| Crystal | Symmetry | Case | Method | Remark | Result |
|---|---|---|---|---|---|
| P63/mmc MoTe2(0001)/C2/c Nb2O5(100) | - | - | ML-r2SCAN+rVV10 with HSE06 band edges | - | valence band step from Nb2O5 to MoTe2 3.32 eV |
| Se2I | P21 | at 300 K | ML-r2SCAN+rVV10 | - | isotope-pure lattice thermal conductivity (LTC) 0.58 W/mK |
| amorphous Si18Ga6As7S44Te25 | - | - | ML-HSE06 | a learned potential made the glass | estimated E_gap (excl. tail states) 2.09 eV |
| rhombohedral tantalum hafnium gallium arsenide (Ta2Hf3GaAs) | R3m | - | ML-r2SCAN | - | modulus of rigidity 80 GPa |